ML estimates for possibly hypothetical materials:

Fe2ZrO5 (C2/c), (201) surface
functional: ML-RPBE
E_ads(C) from RPBE: 4.01 eV

Nb₃Se₄Si₂ (#156)
functional: ML-r2SCAN+rVV10
estimated band gap: 0.00 eV

Al₂Cu₃CoHf₂ (#164)
functional: ML-DFT (r2SCAN)
estimated band gap: 0.00 eV

C impurity in Ru at T = 550 K
functional: ML-DFT (r2SCAN)
Gibbs energy of GB segregation: -1.08 eV

GaPtRuMg (#47), (001) facet
functional: ML-RPBE
adsorption energy of CH₃ calculated with the RPBE functional: 0.72 eV

Os₄Co₄Y₃La (#140), (001) facet
functional: ML-DFT (r2SCAN)
specific surface energy: 1.44 J m⁻²

amorphous Si83B17 oxynitride with 43% N
functional: ML-r2SCAN+rVV10
remark: a learned potential made the glass
Young's modulus of elasticity: 128 GPa

C2/m MgMoO4(110) on P3221 SiO2(01-11)
functional: ML-r2SCAN+rVV10 with HSE06 band edges
valence-band offset (MgMoO₄ minus SiO₂): 0.59 eV

glassy Pb–In–Nb–O (22.7 at.% Pb, 13 at.% In, 6.3 at.% Nb and 58 at.% O)
functional: ML-DFT (r2SCAN)
remark: a learned potential made the glass
low-frequency dielectric constant: 20.7

AlPd (#221), (110) facet
functional: ML-DFT (r2SCAN)
DFT-r2SCAN adsorption energy of atomic hydrogen: -0.24 eV

Mg3Pd on amorphous Al2O3
functional: ML-DFT (r2SCAN)
remark: a learned potential made the glass; this method failed a lab check
effective work function (EWF): 3.40 eV

GaSb/GaPSb (75% Sb) heterojunction (substrate: GaSb(001))
functional: ML-HSE06 + SOC
remark: this method failed a lab check
conduction-band offset (GaP₀.₂₅Sb₀.₇₅ minus GaSb): -0.19 eV

a-Sc₂Se₃/1L MoS₂ interface
functional: ML-r2SCAN with hybrid band edges
remark: a learned potential made the glass; this method failed a lab check
conduction band discontinuity (Sc₂Se₃ minus MoS₂): 1.41 eV

Mn₂Sm₂O₇ (#227), vacancy-mediated O self-diffusion, ion charge: -2, path: the easiest
functional: ML-HSE06 on a learned potential's paths
diffusion barrier: 0.85 eV

PdSeCl₂ (#2)
functional: ML-r2SCAN+rVV10
bulk modulus B: 24.6 GPa

In₀.₈₇₅Al₀.₁₂₅As₀.₅₆₂₅P₀.₄₃₇₅/Al₀.₃₇₅Ga₀.₆₂₅As₀.₈₇₅Sb₀.₁₂₅ heterojunction (substrate: GaAs(110))
functional: ML-HSE06 + SOC
remark: this method failed a lab check
conduction-band offset (Al₀.₃₇₅Ga₀.₆₂₅As₀.₈₇₅Sb₀.₁₂₅ minus In₀.₈₇₅Al₀.₁₂₅As₀.₅₆₂₅P₀.₄₃₇₅): 0.51 eV

bilayer SrCl2O4
functional: ML-r2SCAN+rVV10
remark: this method failed a lab check
reversible work of separation per unit interface area: 0.317 J m⁻²

β-(In₀.₂₅Ga₀.₇₅)₂O₃/β-Al₀.₇₅In₀.₅Ga₀.₇₅O₃ heterojunction (substrate: β-AlGaO₃(001))
functional: an ML model of a dielectric-dependent hybrid + SOC
remark: this method failed a lab check
valence-band offset (β-In₀.₅Ga₁.₅O₃ minus β-Al₀.₇₅In₀.₅Ga₀.₇₅O₃): 0.03 eV

NbTiSe (#129)
functional: ML-r2SCAN+rVV10
bulk modulus B: 71 GPa

AlScSe₃ (#62), Se_Sc
functional: ML-hybrid DFT (HSE06)
remark: further charges may be stable
(0/+) donor level above the valence band: 0.87 eV

glassy GeSiTe (atomic ratio Ge:Si:Te = 39:19:42)
functional: ML-DFT (r2SCAN)
remark: a learned potential made the glass
low-frequency dielectric constant: 20.6

Zn2GeTe4 (Pnma), (010) surface, from the bulk band edges
functional: ML-DFT (r2SCAN)
E_vac − E_VBM: 5.15 eV

Rh₁₆Mo₃Ga₂Mg₈ (#58)
functional: ML-DFT (r2SCAN)
bulk modulus B: 175 GPa

Hf7Zr(CN2)16 (C2)
functional: ML-hybrid DFT (HSE06)
estimated band gap: 3.62 eV